Surrogate-model predictions

## monoclinic HfO$_2$ (P2$_1$/c), defect pair of H in an interstitial position and Mn in an interstitial position ($\mathrm{H_{i}}$–$\mathrm{Mn_{i}}$)
ML-estimated HSE results
association energy for ($\mathrm{H_{i}}$–$\mathrm{Mn_{i}}$)$^{•••}$ from $\mathrm{H_{i}}^{•}$ + $\mathrm{Mn_{i}}^{••}$ (positive means attraction): -0.28 eV